Machine-learning estimates, not calculations

compound & space group & system & functional & result \\
\hline
4H-SiC & - & 0 state of Re_Si with a neighbouring V_Si & estimated r2SCAN & migration barrier 4.74 eV \\
Sc2O3 & Ia-3 & Ca_Sc–V_Sc complex with charge -4, bixbyite & estimated HSE06 & kinetic barrier to long-range diffusion 2.61 eV \\
HfO2 & Pca21 & interstitial Pd, q = +2, polar orthorhombic & ML-estimated r2SCAN & long-range migration barrier 2.23 eV \\
InP & F-43m & interstitially diffusing Ru in charge state +2, zinc-blende & ML-r2SCAN & migration barrier 1.24 eV \\
ZnS & F-43m & vacancy-mediated As_Zn (V_Zn partner) with charge -2, zinc-blende & estimated r2SCAN & migration energy 1.73 eV \\
α-Al2O3 & - & interstitial Cr atom carrying total charge 0 & ML-estimated HSE06 & long-range migration barrier 2.97 eV \\
ZnO & - & +3 state of N on interstitial sites, wurtzite & estimated HSE06 & migration enthalpy 1.46 eV \\
CoSi2 & - & Re_Si–V_Si pair, fluorite-type & ML-predicted r2SCAN & migration barrier 2.32 eV \\